# Properties predicted by machine learning for real and hypothetical materials (not calculations)

When the In0.1875Ga0.8125P/In0.4375Al0.5625As heterojunction, coherently strained to (110)-oriented GaP0.8125Sb0.1875 is calculated with ML-HSE06 + spin-orbit coupling (remark: this method failed a lab check), the band offset VBM(In0.1875Ga0.8125P) − VBM(In0.4375Al0.5625As) is -0.48 eV.
When the In0.25Al0.75As/In0.375Al0.625As0.8125P0.1875 heterojunction, coherently strained to (001)-oriented InP is calculated with ML-HSE06 + spin-orbit coupling (remark: this method failed a lab check), the band offset VBM(In0.25Al0.75As) − VBM(In0.375Al0.625As0.8125P0.1875) is 0.00 eV.
We ran ML-HSE06 + spin-orbit coupling on the Si0.53125Ge0.46875/Si0.3125Ge0.6875 heterojunction, coherently strained to (110)-oriented Ge (remark: this method failed a lab check) and found that its band offset VBM(Si0.53125Ge0.46875) − VBM(Si0.3125Ge0.6875) is -0.12 eV.
We ran ML-HSE06 + spin-orbit coupling on the Al0.1875Ga0.8125Sb/Al0.6875Ga0.3125As0.625Sb0.375 heterojunction, coherently strained to (001)-oriented InP (remark: this method failed a lab check) and found that its band offset VBM(Al0.1875Ga0.8125Sb) − VBM(Al0.6875Ga0.3125As0.625Sb0.375) is 0.76 eV.
We ran ML-HSE06 + spin-orbit coupling on the InSb/In0.3125Al0.25Ga0.4375Sb heterojunction, coherently strained to (001)-oriented GaSb (remark: this method failed a lab check) and found that its band offset VBM(InSb) − VBM(In0.3125Al0.25Ga0.4375Sb) is 0.31 eV.
When In0.125Ga0.875As0.125Sb0.875/In0.625Ga0.375As0.875Sb0.125 on InP(001) is calculated with ML-HSE06 + spin-orbit coupling (remark: this method failed a lab check), the band offset VBM(In0.125Ga0.875As0.125Sb0.875) − VBM(In0.625Ga0.375As0.875Sb0.125) is 0.58 eV.
When the In0.1875Al0.0625Ga0.75Sb/InP heterojunction, coherently strained to (001)-oriented In0.25Al0.75Sb is calculated with ML-HSE06 + spin-orbit coupling (remark: this method failed a lab check), the band offset VBM(In0.1875Al0.0625Ga0.75Sb) − VBM(InP) is 0.65 eV.
We ran ML-HSE06 + spin-orbit coupling on the GaAs/In0.4375Al0.5625As0.4375P0.5625 heterojunction, coherently strained to (001)-oriented GaAs (remark: this method failed a lab check) and found that its band offset VBM(GaAs) − VBM(In0.4375Al0.5625As0.4375P0.5625) is 0.49 eV.
When In0.125Ga0.875As/GaSb on ZnTe(001) is calculated with ML-HSE06 + spin-orbit coupling (remark: this method failed a lab check), the band offset VBM(In0.125Ga0.875As) − VBM(GaSb) is -0.35 eV.
We ran ML-HSE06 + spin-orbit coupling on the Zn0.625Cd0.375S0.8125Se0.1875/Al0.125Ga0.875As0.875P0.125 heterojunction, coherently strained to (001)-oriented InAs0.0625P0.9375 (remark: this method failed a lab check) and found that its band offset VBM(Zn0.625Cd0.375S0.8125Se0.1875) − VBM(Al0.125Ga0.875As0.875P0.125) is -1.16 eV.
We ran ML-HSE06 + spin-orbit coupling on the MgS/In0.125Al0.625Ga0.25As heterojunction, coherently strained to (110)-oriented MgS (remark: this method failed a lab check) and found that its band offset VBM(MgS) − VBM(In0.125Al0.625Ga0.25As) is -2.34 eV.
When In0.75Ga0.25As0.5625P0.4375/In0.25Al0.75As0.4375Sb0.5625 on AlAs(001) is calculated with ML-HSE06 + spin-orbit coupling (remark: this method failed a lab check), the band offset VBM(In0.75Ga0.25As0.5625P0.4375) − VBM(In0.25Al0.75As0.4375Sb0.5625) is -0.49 eV.
When the GaP/InAs0.1875P0.8125 heterojunction, coherently strained to (001)-oriented GaAs is calculated with ML-HSE06 + spin-orbit coupling (remark: this method failed a lab check), the band offset VBM(GaP) − VBM(InAs0.1875P0.8125) is -0.15 eV.
We ran ML-HSE06 + spin-orbit coupling on the ZnSe0.8125Te0.1875/Hg0.5Cd0.5S heterojunction, coherently strained to (110)-oriented Ge (remark: this method failed a lab check) and found that its band offset VBM(ZnSe0.8125Te0.1875) − VBM(Hg0.5Cd0.5S) is 0.40 eV.
We ran ML-HSE06 + spin-orbit coupling on the In0.875Al0.0625Ga0.0625P/In0.3125Al0.6875As0.125Sb0.875 heterojunction, coherently strained to (001)-oriented InAs0.6875P0.3125 (remark: this method failed a lab check) and found that its band offset VBM(In0.875Al0.0625Ga0.0625P) − VBM(In0.3125Al0.6875As0.125Sb0.875) is -0.75 eV.
When the In0.5Ga0.5As/Zn0.4375Mg0.5625Se heterojunction, coherently strained to (001)-oriented In0.55Ga0.45As is calculated with ML-HSE06 + spin-orbit coupling (remark: this method failed a lab check), the band offset VBM(In0.5Ga0.5As) − VBM(Zn0.4375Mg0.5625Se) is 1.34 eV.
We ran ML-HSE06 + spin-orbit coupling on the Ge/Hg0.5625Zn0.4375S heterojunction, coherently strained to (001)-oriented In0.75Al0.25As (remark: this method failed a lab check) and found that its band offset VBM(Ge) − VBM(Hg0.5625Zn0.4375S) is 1.26 eV.
We ran ML-HSE06 + spin-orbit coupling on the Zn0.1875Mg0.8125S/Si heterojunction, coherently strained to (110)-oriented GaAs (remark: this method failed a lab check) and found that its band offset VBM(Zn0.1875Mg0.8125S) − VBM(Si) is -2.16 eV.
We ran ML-HSE06 + spin-orbit coupling on Cd0.0625Mg0.9375Se0.9375Te0.0625/In0.25Ga0.75Sb on InP(110) (remark: this method failed a lab check) and found that its band offset VBM(Cd0.0625Mg0.9375Se0.9375Te0.0625) − VBM(In0.25Ga0.75Sb) is -2.46 eV.
When the In0.3125Al0.1875Ga0.5Sb/In0.6875Al0.25Ga0.0625As0.6875Sb0.3125 heterojunction, coherently strained to (001)-oriented GaSb is calculated with ML-HSE06 + spin-orbit coupling (remark: this method failed a lab check), the band offset VBM(In0.3125Al0.1875Ga0.5Sb) − VBM(In0.6875Al0.25Ga0.0625As0.6875Sb0.3125) is 0.47 eV.
When the In0.1875Ga0.8125As0.3125Sb0.6875/In0.0625Al0.9375As heterojunction, coherently strained to (110)-oriented AlAs0.55Sb0.45 is calculated with ML-HSE06 + spin-orbit coupling (remark: this method failed a lab check), the band offset VBM(In0.1875Ga0.8125As0.3125Sb0.6875) − VBM(In0.0625Al0.9375As) is 1.11 eV.
We ran ML-HSE06 + spin-orbit coupling on GaAs0.125Sb0.875/InAs on GaSb(001) (remark: this method failed a lab check) and found that its band offset VBM(GaAs0.125Sb0.875) − VBM(InAs) is 0.54 eV.
When the In0.25Ga0.75As0.1875P0.8125/GaAs0.25P0.75 heterojunction, coherently strained to (001)-oriented GaAs is calculated with ML-HSE06 + spin-orbit coupling (remark: this method failed a lab check), the band offset VBM(In0.25Ga0.75As0.1875P0.8125) − VBM(GaAs0.25P0.75) is -0.11 eV.
We ran ML-HSE06 + spin-orbit coupling on In0.5Al0.5As/In0.1875Al0.8125As0.75Sb0.25 on InAs(001) (remark: this method failed a lab check) and found that its band offset VBM(In0.5Al0.5As) − VBM(In0.1875Al0.8125As0.75Sb0.25) is -0.12 eV.